Approximate values from a learned model (not calculations)

Calculations on Ag5 In1 La6 in Cmmm, no. 65 with ML-DFT (r2SCAN) yield a minimum plasma energy ħω_p of 2.95 eV.
With ML-DFT (r2SCAN), we obtain for Al3 Bi1 Pt4 Sr2 in Immm, no. 71 a minimum plasma energy ħω_p of 2.54 eV.
Calculations on Ba4 In3 Mg2 in Cmcm, no. 63 with ML-DFT (r2SCAN) yield a minimum plasma energy ħω_p of 1.46 eV.
With ML-r2SCAN+rVV10, we obtain for Nb2Bi3Mo4S18 in C2/m a minimum plasma energy ħω_p of 0.23 eV.
With ML-DFT (r2SCAN), we obtain for Au3 B6 W2 in Cmmm, no. 65 a minimum plasma energy ħω_p of 2.97 eV.
Calculations on Au1 Ga4 Mg1 in Cmcm, no. 63 with ML-DFT (r2SCAN) yield a minimum plasma energy ħω_p of 4.86 eV.
With ML-DFT (r2SCAN), we obtain for La2PtAu3Sn4 in P-4m2 a minimum plasma energy ħω_p of 3.60 eV.
Calculations on Co1 Ir2 Rh5 in I4/mmm, no. 139 with ML-DFT (r2SCAN) yield a minimum plasma energy ħω_p of 4.65 eV.
Calculations on As1 Ni2 Sb1 Se2 Sr4 in P-3m1, no. 164 with ML-r2SCAN+rVV10 yield a minimum plasma energy ħω_p of 0.20 eV.
Calculations on Ag13 La2 in P-1, no. 2 with ML-DFT (r2SCAN) yield a minimum plasma energy ħω_p of 3.46 eV.
Calculations on Be1 Sr8 in I4/mmm, no. 139 with ML-DFT (r2SCAN) yield a minimum plasma energy ħω_p of 1.97 eV.
With ML-DFT (r2SCAN), we obtain for Al2 In2 Sr3 in C2/m, no. 12 a minimum plasma energy ħω_p of 1.38 eV.